Surrogate-model predictions

formula & theory & remark & work of separation W_sep [J m⁻²] \\
\hline
YSi2 (103) (I4_1/amd)/BiOCl (001) (P4/nmm) junction & ML-r2SCAN+rVV10 & this method failed a lab check: work of separation & 0.36 \\
Fm-3m Co2MnSi(111) on P-6m2 WC(10-10) & ML-r2SCAN+rVV10 & - & 4.73 \\
SrTl (110) (Pm-3m)/CdS (110) (F-43m) junction & ML-r2SCAN+rVV10 & this method failed a lab check: work of separation & 1.41 \\
Gd2Ti2O7 (100) (Fd-3m)/PtS (101) (P4_2/mmc) junction & ML-r2SCAN+rVV10 & - & 1.4 \\
Si3N4 (10-10) (P6_3/m)/CaPdF6 (01-12) (R-3) junction & ML-r2SCAN+rVV10 & - & 2.31 \\
TiTe2 (0001) (P-3m1)/RbLaO2 (0001) (R-3m) junction & ML-r2SCAN+rVV10 & this method failed a lab check: work of separation & 0.37 \\
MgPd (110) (Pm-3m)/FeNi (001) (P4/mmm) junction & ML-r2SCAN+rVV10 & - & 2.8 \\
YbIn (111) (Pm-3m)/La4Ti3O12 (0001) (R-3) junction & ML-r2SCAN+rVV10 & this method failed a lab check: work of separation & 1.81 \\
NbAu2 (11-20) (P6/mmm)/Si3Ge (110) (P-4m2) [diamond structure (100)] junction & ML-r2SCAN+rVV10 & this method failed a lab check: work of separation & 2.89 \\
Co (0001) (P6_3/mmc)/TlCl (110) (Pm-3m) junction & ML-r2SCAN+rVV10 & this method failed a lab check: work of separation & 0.91 \\
FeB (001) (Pnma)/IrO2 (101) (P4_2/mnm) junction & ML-r2SCAN+rVV10 & - & 3.33 \\
NiSi (001) (Pnma)/Ba3P14 (010) (P2_1/c) junction & ML-r2SCAN+rVV10 & this method failed a lab check: work of separation & 1.1 \\
Fm-3m Rh2P(110) on Pnma LaGaO3(001) & ML-r2SCAN+rVV10 & this method failed a lab check: work of separation & 1.36 \\
MgO2H2 (0001) (P-3m1)/AlN (0001)B (P6_3mc) junction & ML-r2SCAN+rVV10 & - & 1.59 \\
BaNiF6 (11-20) (R-3m)/RbNdS2 (10-14) (R-3m) junction & ML-r2SCAN+rVV10 & - & 1.03 \\
CaO (100) (Fm-3m)/Cs2PbCl6 (100) (Fm-3m) junction & ML-r2SCAN+rVV10 & - & 0.2 \\